Calculated results with some random noise added

Crystal  System  Functional  Remark  Result
β-Ga2O3  nearest-neighbor pair of Ti on the Ga site and a Ca atom occupying a Ga site  approximate HSE06  -  binding energy for Ca_Ga(0) + Ti_Ga(+1) → Ca_Ga–Ti_Ga(+1) 0.17 eV
monoclinic ZrO2  Ti on Zr's site next to a vacancy of Zr  approximate HSE06  the host may rearrange around Ti_Zr–v_Zr(0); Ti_Zr–v_Zr can rearrange into a lower defect; the host may rearrange around v_Zr(0); v_Zr can rearrange into a lower defect  E_B (neutral) 0.45 eV